Estimates for ideal, clean interfaces

BaAg2(011)/WB2(0001) interface; surrogate r2SCAN+rVV10; work of separation 2.06 J/m²
Zr3AlN(001)/MgAg(100) interface; surrogate r2SCAN+rVV10; work of separation 2.57 J/m²